ML-r2SCAN meta-GGA gives a (11-20)-oriented surface of HfTa₅Ga₁₂Se₂N₁₇ (space group P3m1, no. 156) an E_surf of 1.8 J m-2.
ML-r2SCAN with HSE06 band edges gives a Mg atom occupying a Ga lattice site (Mg_{Ga}) in CuGa₂AsS₂ (space group I-4m2, no. 119) (remark: further charges may be stable) a charge-state transition level (0/1-) referenced to the VBM of 0.1 eV.